These calculated values have been blurred a little, so none is exact.

Within the approximate r2SCAN+rVV10 with HSE06 band edges approximation, the conduction offset (film less substrate) for the InAs (110) [F-43m]/Zn2SnO4 (010) [Imma] [spinel (110)] heterojunction takes the value -0.20 eV.
In this work, the conduction offset (film less substrate) for the Ca4P2O (001) [I4/mmm]/SnO2 (100) [P4_2/mnm] heterojunction at the approximate r2SCAN+rVV10 with HSE06 band edges level is about 2.08 eV.
The approximate r2SCAN+rVV10 with HSE06 band edges conduction offset (film less substrate) for the PtF4 (010) [Fdd2]/ZrO2 (110) [P2_1/c] heterojunction is about -2.85 eV.
Note that the approximate r2SCAN+rVV10 with HSE06 band edges conduction offset (film less substrate) for P63/mmc MoS2(0001) on Cmce BaSiN2(010) is -3.2 eV.
The short answer is that the approximate r2SCAN+rVV10 with HSE06 band edges conduction offset (film less substrate) for the InGaAs2 (001) [P-4m2] [zincblende (100)]/BiS2 (10-1) [C2/m] heterojunction is 0.19 eV.
According to approximate r2SCAN+rVV10 with HSE06 band edges, the conduction offset (film less substrate) for the PbSe (100) [Fm-3m]/ScAlN2 (010) [Pmc2_1] [wurtzite (10-10)] heterojunction equals -3.1 eV.
For a system consisting of I-42m Zr3GeO8(001) on Ibam Ba2ZnSb2(010), the approximate r2SCAN+rVV10 with HSE06 band edges conduction offset (film less substrate) is 0.73 eV.
The approximate r2SCAN+rVV10 with HSE06 band edges value of the conduction offset (film less substrate) for the InGaO3 (10-10) [P6_3/mmc]/KHoS2 (0001) [R-3m] heterojunction (remark: 4f levels left out) is about -3.23 eV.
At the approximate r2SCAN+rVV10 with HSE06 band edges level, the conduction offset (film less substrate) for the InP (110) [F-43m]/CuScS2 (11-20) [P3m1] heterojunction is about -0.92 eV.
This section concerns the CaCrO4 (101) [I4_1/amd]/PtAs2 (110) [Pa-3] heterojunction, whose conduction offset (film less substrate) in approximate r2SCAN+rVV10 with HSE06 band edges is -0.27 eV.
In this work, the conduction offset (film less substrate) for the MgAl2Se4 (0001) [R-3m]/Cu2HgSiSe4 (010) [Pmn2_1] heterojunction at the approximate r2SCAN+rVV10 with HSE06 band edges level is 1.25 eV.
Approximate r2SCAN+rVV10 with HSE06 band edges conduction offset (film less substrate) for the CuSbS2 (001) [Pnma]/Si3Ge (110) [P-4m2] [diamond structure (100)] heterojunction: about 0.66 eV.
Evaluating the conduction offset (film less substrate) for the ZrS3 (001) [P2_1/m]/MoO3 (100) [Pnma] heterojunction with approximate r2SCAN+rVV10 with HSE06 band edges gives about 1.7 eV.
For the As2Se3 (010) [P2_1/c]/BeS (110) [F-43m] heterojunction, the conduction offset (film less substrate) expected from approximate r2SCAN+rVV10 with HSE06 band edges is -0.58 eV.
Approximate r2SCAN+rVV10 with HSE06 band edges predicts the conduction offset (film less substrate) for the Lu2O3 (110) [Ia-3]/GaSb (110) [F-43m] heterojunction to be 2.62 eV.
Based on approximate r2SCAN+rVV10 with HSE06 band edges, the conduction offset (film less substrate) for the CaHI (001) [P4/nmm]/SrHfO3 (010) [Pnma] heterojunction is estimated at -2.42 eV.
